Y2SbPS6 (space group Cm) / ML-r²SCAN+rVV10 (remark: without LO-TO splitting) / highest zone-center phonon: 504 cm⁻¹
monolayer PtTe2 on Sb(01-12) / ML-r²SCAN+rVV10 with HSE06 band edges (remark: this method failed a lab check) / electron barrier: 0.56 eV
BaCa2O3 (space group P-3m1) / ML-r2SCAN / electronic permittivity: 3.75
MoMnCa2O6 (space group P2_1/c), 300 K / ML-r²SCAN+U / isotopically pure lattice thermal conductivity: 3.6 W/(m K)
Si-Se-S glass (37 at.% Se and 15 at.% S, balance Si) / ML-r²SCAN+D3 (remark: a learned potential made the glass) / formation energy: -0.33 eV/atom
Mg3K4F10 (space group I4/mmm) / ML-r2SCAN / estimated band gap: 7.71 eV
amorphous Si0.8In0.2O1.9 on monolayer WS2 / ML-r²SCAN with hybrid band edges (remark: a learned potential made the glass; this method failed a lab check) / electron barrier: 1.01 eV
Au3Cu contact on Cd2SeTe(001) / ML-r2SCAN / interface energy: 0.62 J/m²